Machine-learning estimates, not calculations

[ML-predicted r²SCAN+rVV10] Im-3m Li(100) on P63mc MgTe(11-20) (remark: this method failed a lab check: work of separation): interfacial work of separation = 0.8 J m-2
[ML-predicted r²SCAN+rVV10] R-3m B(10-11) on R-3c Fe2O3(0001): interfacial work of separation = 3.7 J m-2
[ML-predicted r²SCAN+rVV10] Fm-3m Yb(111) on Pm-3n Mo3Ge(110): interfacial work of separation = 2.7 J m-2
[ML-predicted r²SCAN+rVV10] P6322 Ni3N(11-21) on Pnma InSbS3(001) (remark: this method failed a lab check: work of separation): interfacial work of separation = 1.6 J m-2
[ML-predicted r²SCAN+rVV10] W5Si3-type V5Si3 (100) with a cubic LaPd3 (100) overlayer: interfacial work of separation = 4.2 J m-2
[ML-predicted r²SCAN+rVV10] WC-type ZrTe (10-11) with a tetragonal Mo2B (101) overlayer: interfacial work of separation = 3.6 J m-2
[ML-predicted r²SCAN+rVV10] Cmcm InBr(010) on F-43m DyNiSb(100): interfacial work of separation = 1.2 J m-2
[ML-predicted r²SCAN+rVV10] Ga(010) on Hf-ended HfB2(0001) (aluminium diboride structure) (remark: this method has passed no lab check, and failed one on pairs that react): interfacial work of separation = 3.7 J m-2
[ML-predicted r²SCAN+rVV10] orthorhombic CaSO4 (001) with a monoclinic Y2GeO5 (20-1) overlayer: interfacial work of separation = 1 J m-2
[ML-predicted r²SCAN+rVV10] cubic LaMg (100) with a cubic Ta3Al2C (110) overlayer: interfacial work of separation = 2.9 J m-2
[ML-predicted r²SCAN+rVV10] cubic GaSb (100) with a tetragonal Ni3P (110) overlayer (remark: this method failed a lab check: work of separation): interfacial work of separation = 1.5 J m-2
[ML-predicted r²SCAN+rVV10] P4/mmm PdHg(101) on Cmcm TiSi2(021): interfacial work of separation = 2.2 J m-2
[ML-predicted r²SCAN+rVV10] P21/m MoTe2(001) on R-3m RbTmS2(0001) (remark: this method failed a lab check: work of separation): interfacial work of separation = 0.3 J m-2
[ML-predicted r²SCAN+rVV10] TaN (10−10) (tungsten carbide structure)–CuZn (110) interface (remark: this method has passed no lab check, and failed one on pairs that react): interfacial work of separation = 1.8 J m-2
[ML-predicted r²SCAN+rVV10] body-centered cubic Nb (110) with a monoclinic Ni5Ge3 (100) overlayer: interfacial work of separation = 4.1 J m-2
[ML-predicted r²SCAN+rVV10] R-3m LaCuO2(01-12) on Cmcm BaPdS2(110): interfacial work of separation = 0.9 J m-2
[ML-predicted r²SCAN+rVV10] I41md TaAs(103) on Fm-3m NiO(100) (remark: this method failed a lab check: work of separation): interfacial work of separation = 1.1 J m-2
[ML-predicted r²SCAN+rVV10] Ga(010) on TiO2(110) (brookite structure) (remark: this method failed a lab check: a work of adhesion's change between two substrates): interfacial work of separation = 0.7 J m-2
[ML-predicted r²SCAN+rVV10] I4/mcm V5Si3(110) on P42/mnm MoO2(100): interfacial work of separation = 3.5 J m-2
[ML-predicted r²SCAN+rVV10] hexagonal ZnO (11-20) with a monoclinic Pd5B2 (100) overlayer (remark: this method failed a lab check: work of separation): interfacial work of separation = 1.6 J m-2
[ML-predicted r²SCAN+rVV10] tetragonal CuAl2 (110) with a hexagonal Ti2InN (0001) overlayer: interfacial work of separation = 3.6 J m-2
[ML-predicted r²SCAN+rVV10] cubic CuCl (110) with a chalcopyrite CaGeN2 (001) overlayer: interfacial work of separation = 1.3 J m-2
[ML-predicted r²SCAN+rVV10] Pn-3m Cu2O(111) on Pmc21 AlGaN2(010) [wurtzite (10-10)]: interfacial work of separation = 2.3 J m-2
[ML-predicted r²SCAN+rVV10] tetragonal CuGaSe2 (101) with a tetragonal TeO2 (110) overlayer: interfacial work of separation = 0.6 J m-2
[ML-predicted r²SCAN+rVV10] R-3m Cs2O(0001) on F-43m SiC(111)A: interfacial work of separation = 0.8 J m-2
[ML-predicted r²SCAN+rVV10] hexagonal Zr5Ge3 (10-10) with an anti-ThCr2Si2-type Gd2BiO2 (001) overlayer: interfacial work of separation = 2.7 J m-2
[ML-predicted r²SCAN+rVV10] orthorhombic Ag2GeS3 (100) with a tetragonal Ba2ZnN2 (101) overlayer: interfacial work of separation = 1 J m-2
[ML-predicted r²SCAN+rVV10] cubic BaS (100) with a cubic C (110) overlayer: interfacial work of separation = 0.8 J m-2
[ML-predicted r²SCAN+rVV10] NaCl-type InTe (110) with a tetragonal Ni3P (110) overlayer: interfacial work of separation = 1.5 J m-2
[ML-predicted r²SCAN+rVV10] cubic Nb3Al2C (100) with a cubic SrMg (110) overlayer: interfacial work of separation = 2.2 J m-2
[ML-predicted r²SCAN+rVV10] 3C-Ag (100) with a tetragonal Zr2Ni (110) overlayer: interfacial work of separation = 2.7 J m-2
[ML-predicted r²SCAN+rVV10] cubic Ca3SnO (100) with an orthorhombic Pd3B (110) overlayer (remark: this method failed a lab check: work of separation): interfacial work of separation = 1.9 J m-2